Calculated results with some random noise added

When a complex of the Ga vacancy and Al substituting for Ga at nearest-neighbour separation in wurtzite GaN is calculated with approximate HSE06, the E_C − ε(+1/0) is 2.53 eV.